A fitted model's guesses for possibly hypothetical materials (not calculations)

* Zr2NbAlNi3Se10 (P-1): ML-DFT-r2SCAN shear modulus 25 GPa
* Zr3W2N6 (R-3m): ML-DFT-r2SCAN estimated band gap 0.0 eV